According to ML-DFT (r2SCAN), Ba2 Sc5 Zn3 [Ibam, orthorhombic] has an unscreened intraband plasma energy of 1.9 eV. At the ML-DFT (r2SCAN) level, Ag1 Ge2 Ir1 Y1 [I-4m2, tetragonal] shows an unscreened intraband plasma energy of 4.3 eV. At the ML-DFT (r2SCAN) level, Au14 Ga1 Mg1 [P4/mmm, tetragonal] shows an unscreened intraband plasma energy of 7.0 eV. At the ML-DFT (r2SCAN) level, Ba4 N3 Rh1 [Pmm2, orthorhombic] shows an unscreened intraband plasma energy of 1.5 eV. At the ML-DFT (r2SCAN) level, Mg3 Pt3 Sn1 [Cmmm, orthorhombic] shows an unscreened intraband plasma energy of 5.5 eV. At the ML-DFT (r2SCAN) level, HfOsGe [P-62m] shows an unscreened intraband plasma energy of 4.1 eV. At the ML-DFT (r2SCAN) level, Ge2 La1 Mg1 [I4_1/amd, tetragonal] shows an unscreened intraband plasma energy of 3.0 eV. According to ML-DFT (r2SCAN), ordered CuIn0.25Al0.75 [Pmma, orthorhombic] has an unscreened intraband plasma energy of 5.8 eV. According to ML-r2SCAN+rVV10, Pt6 S3 Se2 Ta4 Te9 [C2/m, monoclinic] has an unscreened intraband plasma energy of 1.8 eV. According to ML-DFT (r2SCAN), Ag4 Sc3 Sn4 [Immm, orthorhombic] has an unscreened intraband plasma energy of 2.9 eV. At the ML-DFT (r2SCAN) level, Au6 Mn1 Rh1 [P-6m2, hexagonal] shows an unscreened intraband plasma energy of 5.0 eV. At the ML-DFT (r2SCAN) level, Fe1 Ge1 Rh2 [I4/mmm, tetragonal] shows an unscreened intraband plasma energy of 5.4 eV. At the ML-DFT (r2SCAN) level, ordered ZrP0.75As0.25 [P6_3/mmc, hexagonal] shows an unscreened intraband plasma energy of 2.9 eV. At the ML-DFT (r2SCAN) level, Al2 Mg2 Sn7 [P-1, triclinic] shows an unscreened intraband plasma energy of 4.4 eV. At the ML-DFT (r2SCAN) level, ErPt3B2 [P6/mmm] shows an unscreened intraband plasma energy of 5.4 eV. At the ML-r2SCAN+U level, As1 Ba1 Mn1 O6 [P312, trigonal] shows an unscreened intraband plasma energy of 0.9 eV.